Surrogate-model predictions

Cu₃VS₄(110) (P4̄3m) deposited on Na₂PtO₂(001) (Immm) | surrogate r2SCAN+rVV10 | work of separation (WoS) 0.95 J m⁻²
Pbam Ru5Si3(010) on P-3m1 SnSe2(0001) | surrogate r2SCAN+rVV10 (remark: this method failed a lab check: work of separation) | work of separation (WoS) 2.06 J m⁻²